Estimated by a model fitted to DFT

Task: estimate the estimated DFT-HSE06 result for Hf on Si's site next to Sc on Si's site in α-quartz SiO2 (space group P3221).
Answer: E_bind for neutral defects (energy cost of separating the pair) 0.34 eV

Task: estimate the ML-estimated DFT-r2SCAN result for migration of the Ca_{Si}–Va_{Si} pair in SiC (space group P63mc, No. 186) (4H, q = +2).
Answer: migration barrier 4.85 eV

Task: estimate the surrogate DFT-HSE06 result for a pair made of an arsenic-on-oxygen substitution and a beryllium-on-indium substitution (AsO–BeIn) in bixbyite In2O3 (space group Ia-3, No. 206) (remark: shallow levels aren't counted).
Answer: (4+/2+) defect level above the top of the valence band 1.57 eV

Q: What does surrogate DFT-HSE06 give for a pair made of a substitutional arsenic atom and lithium at an interstitial site (As_{C}–Li_{i}) in C (space group Fd-3m, No. 227) (remark: shallow levels aren't counted)?
A: The (2+/+) defect level above the top of the valence band is 2.56 eV.

Task: estimate the ML-DFT-HSE06 result for a pair made of a substitutional antimony atom and lithium at an interstitial site (Sb_{Ge}–Li_{i}) in diamond-cubic Ge (space group Fd-3m, No. 227).
Answer: E_bind for Sb_{Ge} (q = +1) + Li_{i} (q = +1) + 2 e⁻ ⇌ (Sb_{Ge}–Li_{i}) (q = 0) (energy cost of separating the pair) -0.08 eV

Task: estimate the ML-estimated DFT-HSE06 result for a pair made of a carbon-on-oxygen substitution and an iron-on-zirconium substitution (CO–FeZr) in monoclinic ZrO2 (space group P21/c, No. 14).
Answer: E_bind for neutral defects (energy cost of separating the pair) 3.76 eV

Q: What does ML-DFT-r2SCAN give for silver diffusing interstitially in GaN (space group P63mc, No. 186) (wurtzite, q = +1)?
A: The migration barrier is 0.86 eV.

Task: estimate the ML-predicted DFT-HSE06 result for a pair made of a carbon-on-boron substitution and a gallium-on-boron substitution (CB–GaB) in h-BN (remark: shallow levels aren't counted).
Answer: (0/-) defect level above the top of the valence band 4.72 eV

Task: estimate the estimated DFT-HSE06 result for a pair made of a sodium-on-hafnium substitution and nitrogen at an interstitial site (Na_{Hf}–N_{i}) in monoclinic HfO2 (space group P21/c, No. 14) (remark: shallow levels aren't counted).
Answer: (0/-) defect level above the top of the valence band 1.87 eV

Task: estimate the estimated DFT-HSE06 result for a pair made of a tungsten-on-aluminum substitution and carbon at an interstitial site (W_{Al}–C_{i}) in α-Al2O3 (space group R-3c, No. 167) (remark: shallow levels aren't counted).
Answer: (2-/3-) defect level above the top of the valence band 7.33 eV

Q: What does estimated DFT-HSE06 give for Zn on Mo's site next to Zr on Mo's site in 2H-MoS2 (space group P63/mmc) (remark: shallow levels aren't counted)?
A: The (-/2-) defect level above the top of the valence band is 0.26 eV.

Task: estimate the ML-predicted DFT-HSE06 result for B on Zn's site next to interstitial F in InGaZnO4 (space group P2/m) (an ordered alloy).
Answer: E_bind for B_{Zn} (q = +1) + F_{i} (q = 0) ⇌ (B_{Zn}–F_{i}) (q = +1) (energy cost of separating the pair) 0.67 eV

Task: estimate the surrogate DFT-r2SCAN result for migration of the Ga_{Be}–Va_{Be} pair in BeO (space group P63mc, No. 186) (wurtzite, q = -1).
Answer: migration barrier 2.02 eV

Q: What does surrogate DFT-HSE06 give for a pair made of a monovacancy and manganese at an interstitial site (Va_{Si}–Mn_{i}) in diamond cubic Si (remark: shallow levels aren't counted)?
A: The (+/0) defect level above the top of the valence band is 0.36 eV.

Task: estimate the ML-predicted DFT-HSE06 result for a pair made of a selenium-on-oxygen substitution and hydrogen at an interstitial site (Se_{O}–H_{i}) in β-Ga2O3 (space group C2/m, No. 12) (remark: shallow levels aren't counted).
Answer: (3+/+) defect level above the top of the valence band 1.12 eV

Q: What does surrogate DFT-r2SCAN give for C migration by the vacancy mechanism in CdTe (space group F-43m) (zinc-blende, on Te's site, paired with a vacancy of Te, charge 0)?
A: The migration barrier is 1.66 eV.